| compound | symmetry | system | functional | remark | result |
|---|---|---|---|---|---|
| Cu(111)–Al-terminated 211 MAX-type Ta2AlC(0001) interface | - | - | ML-r2SCAN+rVV10 | this method failed a lab check | ideal work of separation (W_sep) 3.60 J/m² |
| Mn2BeSi3 | I41md | C on Si's site, in the growth that favours it most | ML-r2SCAN with HSE06 band edges | further charges may be stable | defect formation energy with EF halfway between the VBM and CBM 3.57 eV |
| a-Zn0.57Ge0.22W0.21O1.64 | - | - | ML-r2SCAN+rVV10 | a learned potential made the glass | Young's modulus E 66 GPa |
| Sb(0001)–β-YF3-type YF3(001) interface | - | - | ML-r2SCAN+rVV10 with HSE06 band edges | - | n-type Schottky barrier height 4.66 eV |
| β-Al1.25In0.25Ga0.5O3/β-In0.5Ga1.5O3 on β-Al0.5In0.25Ga1.25O3(010) | - | - | an ML model of a dielectric-dependent hybrid+SOC | this method failed a lab check | valence band step from β-In0.5Ga1.5O3 to β-Al1.25In0.25Ga0.5O3 -0.18 eV |
| Na2LiP | P6_3/mmc | - | ML-HSE | - | predicted energy gap 1.44 eV |
| CuMg2O3 | Immm | oxygen vacancy, at the chemical potential limit most favorable to the defect | ML-r2SCAN with HSE06 band edges | further charges may be stable | defect formation energy with EF halfway between the VBM and CBM 2.18 eV |
| Y2HgI6 | P-31m | - | ML-r2SCAN+rVV10 | - | enthalpy of formation -1.35 eV/atom |
| SrSmBiS3 | Pnma | - | ML-HSE | 4f levels left out | predicted energy gap 0.87 eV |
| film of Ta2O5(100) [C2/c] on MgAl2O4(111) [Fd-3m], fit 2 | - | - | ML-r2SCAN+rVV10 with HSE06 band edges | - | valence band step from MgAl2O4 to Ta2O5 -0.67 eV |
| a-As0.29Ge0.25S0.25In0.21 | - | - | ML-r2SCAN+rVV10 | a learned potential made the glass | Young's modulus E 46.6 GPa |
| film of SiSe2(110) [Ibam] on MoTe2(0001) [P6_3/mmc], fit 2 | - | - | ML-r2SCAN+rVV10 with HSE06 band edges | - | valence band step from MoTe2 to SiSe2 -1.17 eV |
| ordered Rh3Al0.5In0.5 (112) surface | P4/mmm | - | ML-RPBE | - | ΔE_H (RPBE) -0.50 eV |
| ordered Cd0.75Zn0.25Cl2 (0001) surface | R-3m | - | ML-r²SCAN | - | VBM depth below vacuum 8.07 eV |
| ScMgSbTe | P6_3mc | - | ML-r²SCAN | - | bulk elastic modulus 52 GPa |
| Mn3Al2Zn2Cu | R-3m | - | ML-r²SCAN | - | predicted energy gap 0.00 eV |
| Ca2CoRhO6 | R-3m | - | ML-r2SCAN+U | - | bulk elastic modulus 155 GPa |
| Sr2CaMg3Si6P12 | P1 | - | ML-r²SCAN | - | valence-band hole effective mass 1.10 m0 |
| 1L-PtSe2 contacted by Tl(10-10) | - | - | ML-r2SCAN+rVV10 | - | work of separation without relaxation 0.53 J/m² |
| YNi3/ZnO(0001) stack | - | - | ML-r²SCAN | - | specific interfacial energy -3.40 J/m² |
| Ta4Pt2C (100) surface | Fd-3m | - | an ML model of the study of adsorption in HSE06+D4 (starting from r2SCAN's structures) | - | NH3 adsorption energy (HSE06+D4) -1.58 eV |
| Y3Sr3Ga8 | Immm | - | ML-r²SCAN | - | predicted energy gap 0.00 eV |
| GaP(111)B [F-43m] covered by PbCl2(100) [Pnma], fit 2 | - | - | ML-r2SCAN+rVV10 | this method failed a lab check | separation work 0.66 J/m² |
| BiGeTe3 | R-3 | - | ML-HSE06+D3 | - | enthalpy of formation -0.16 eV/atom |